Estimated by a model fitted to DFT

According to ML-HSE06, Al on Si's site next to F on Ge's site in zinc-blende SiGe (F-43m) (an ordered alloy) (remark: shallow levels aren't counted) has a transition level above valence band (+1/0) of 0.5 eV.
According to estimated HSE06, a Li atom at an interstitial site beside Cr at a C site in 3C-SiC (F-43m) has a binding energy (positive if they attract) (Fermi level at mid-gap) of 0.12 eV.
At the ML-predicted HSE06 level, the first-neighbour pair formed by Cr at an interstitial site and Mg occupying one Hf site in ferroelectric orthorhombic HfO2 shows a stabilization energy of the pair in Mg_Hf(-2) + Cr_i(-1) → Mg_Hf–Cr_i(-3) of 0.07 eV.
According to ML-estimated HSE06, one Mn atom in an interstitial position in the first coordination shell of a single As atom replacing Si in diamond cubic Si has a binding energy for As_Si(+1) + Mn_i(+1) → As_Si–Mn_i(+2) of -0.3 eV.
At the estimated HSE06 level, the 1NN complex of the Nb-on-Zr substitution with interstitial C in baddeleyite (ZrO2) shows a defect-pair binding energy for Nb_Zr(0) + C_i(-2) → Nb_Zr–C_i(-2) of 0.66 eV.
At the ML-HSE06 level, a complex of gallium substituting for arsenic and sodium in place of one gallium atom in zinc-blende GaAs (F-43m) shows a binding energy (positive if they attract) (Ga_As(+1) + Na_Ga(0) → Ga_As–Na_Ga(+1)) of 1.52 eV.
At the estimated HSE06 level, one Ni atom in place of a host B atom and Be on the B sublattice on neighbouring sites in h-BN shows a binding energy of the complex formed via Be_B(0) + Ni_B(+1) → Be_B–Ni_B(+1) of 1.16 eV.
According to ML-HSE06, a nearest-neighbor pair of a Ga_i interstitial and carbon replacing a gallium atom in wurtzite GaN (P63mc) has a binding energy (positive if they attract) (C_Ga(+1) + Ga_i(+1) + e⁻ → C_Ga–Ga_i(+1)) of 3.98 eV.